# Values estimated by a neural network for known or invented materials (not calculations)

When NaCO2N5 (P63/mmc) is calculated with ML-DFT (r2SCAN), the average electron effective mass is 5.5 m_e.

We ran ML-hybrid DFT (HSE06) on ScPO₄ (110) (No. 63) (from the bulk band edges) and found that its ionization potential is 9.91 eV.

We ran ML-r2SCAN+rVV10 on CsMnS₂ (010) (No. 12) (from the bulk band edges) and found that its ionization potential is 4.12 eV.

We ran ML-RPBE on Sr₄SiSe₂ (100) (No. 62) and found that its adsorption energy of atomic sulfur at the GGA-RPBE level is -2.40 eV.

We ran ML-DFT (r2SCAN) on ScAl₂Zn₃Cu₂₀ (No. 55) and found that its shear modulus G is 50 GPa.

When K₂LaAs₂S₇ (100) (No. 5) (from the bulk band edges) is calculated with ML-hybrid DFT (HSE06), the ionization potential is 5.58 eV.

When the In₀.₇₅Ga₀.₂₅As₀.₆₈₇₅P₀.₃₁₂₅/InAsP (P fraction 0.5) heterojunction (substrate: GaAs₀.₄₃₇₅Sb₀.₅₆₂₅(110)) is calculated with ML-HSE06 with spin–orbit coupling (remark: this method failed a lab check), the barrier height for electrons going from the first layer to the second layer is 0.08 eV.

When interstitial Rh in LaYTi₂S₆ (No. 11) is calculated with an ML model of the study of a defect (r2SCAN+rVV10, against HSE06's band edges) (remark: further charges may be stable), the ΔE_f of the defect at midgap under optimal growth conditions for its formation is 1.67 eV.

We ran ML-DFT (r2SCAN) on Sr₄Pd (010) (No. 64) and found that its ΔE_H* (r2SCAN) is -0.66 eV.

We ran ML-r2SCAN+U on MgFeSi2O6 (C2/c) (at 300 K) and found that its isotopically pure lattice thermal conductivity is 7.8 W m-1 K-1.

We ran ML-DFT (r2SCAN) on CdAu₂F₈ (No. 82) and found that its E_f is -1.56 eV per atom.

We ran ML-r2SCAN+rVV10 with HSE06 band edges on 1L-WSSe (Se side down)/PtTe (remark: this method failed a lab check) and found that its n-SBH is 1.44 eV.

When MgBe₁₃Te₁₄ (No. 143) is calculated with ML-hybrid DFT (HSE06), the estimated band-gap energy is 2.74 eV.

When Co₃GaGe₂ (No. 191) is calculated with ML-DFT (r2SCAN), the E_f is -0.09 eV per atom.

We ran an ML model of a learned potential on amorphous Si₀.₆₅Mg₀.₂₄Y₀.₁₁O₁.₇₀₅ and found that its volumetric mass density is 2.73 g cm⁻³.

When LaAgZnTeO₆ (No. 4) is calculated with ML-DFT (r2SCAN), the incompressibility is 137 GPa.

We ran ML-hybrid DFT (HSE06) on AgMnCrS₄ (No. 74) and found that its estimated band-gap energy is 0.11 eV.

When bilayer IrNiTe4 is calculated with ML-r2SCAN+rVV10 (remark: this method failed a lab check), the interlayer separation energy is 0.747 J/m2.

We ran ML-r2SCAN+rVV10 on fcc aluminum(100) on a rhombohedral Ba₃W₂O₉(01-12) substrate (remark: this method failed a lab check) and found that its work of interfacial separation is 0.64 J/m2.

When TaNb₃V₄O₂₀ (No. 6) is calculated with ML-r2SCAN+rVV10, the E_f is -2.75 eV per atom.

We ran ML-r2SCAN+rVV10 with HSE06 band edges on the tetragonal barium trisulfide (001)/cubic indium phosphide (100) interface, fit 2 and found that its barrier height for holes going from the film to the substrate is -0.49 eV.

We ran ML-r2SCAN+rVV10 on a cadmium(0001)/B-terminated scandium diboride (0001) stack (remark: this method failed a lab check) and found that its work of separation (WoS) is 2.18 J/m2.

We ran ML-HSE06 with spin–orbit coupling on the AlGaSb (Al fraction 0.5625)/Al₀.₁₈₇₅Ga₀.₈₁₂₅As₀.₅₆₂₅Sb₀.₄₃₇₅ heterojunction (substrate: InP(001)) (remark: this method failed a lab check) and found that its barrier height for electrons going from the first layer to the second layer is -0.30 eV.

When Tm₃As₂Te (10-13) (No. 164) is calculated with ML-DFT (r2SCAN), the E_vac − E_F is 3.28 eV.